{"formula": "La2Ag3Zn", "sg": "Cm, #8", "xc": "ML-r²SCAN", "plasma frequency ω_p [eV]": 3.3}
{"formula": "HoPu10Sc3Sb6Se3", "sg": "P312, #149", "xc": "ML-r²SCAN", "plasma frequency ω_p [eV]": 1.0}
{"formula": "ScTl2BiSbO9", "sg": "Cmcm", "xc": "ML-r²SCAN", "plasma frequency ω_p [eV]": 2.2}
{"formula": "ScZrAu2Ga2", "sg": "P-6m2", "xc": "ML-r²SCAN", "plasma frequency ω_p [eV]": 3.5}
{"formula": "Ti2V", "sg": "Cmmm, #65", "xc": "ML-r²SCAN", "plasma frequency ω_p [eV]": 3.2}
{"formula": "Sc2Cr4Ge3C3", "sg": "C2/c, #15", "xc": "ML-r²SCAN", "plasma frequency ω_p [eV]": 1.6}
{"formula": "Sc10C3Al4", "sg": "I4/mmm, #139", "xc": "ML-r²SCAN", "plasma frequency ω_p [eV]": 1.7}
{"formula": "V2Cu3Ir3", "sg": "Pm, #6", "xc": "ML-r²SCAN", "plasma frequency ω_p [eV]": 3.2}